# Estimates from a network trained on simulations for known or invented materials (not calculations)

[ML-r²SCAN] amorphous 36.2Al2O3·42.5HfO2·21.3Ta2O5 (remark: a learned potential made the glass): static dielectric constant = 14.0
[ML-HSE] LiMg12Ag7Se40 (P2_1): estimated band gap = 1.39 eV
[ML-r²SCAN+U] AuF3 (gold(III) fluoride) (P-43m) (remark: without LO-TO splitting): top optical phonon = 558 cm⁻¹
[ML-HSE] Cs2LiAsO3 (P21/m): estimated band gap = 4.53 eV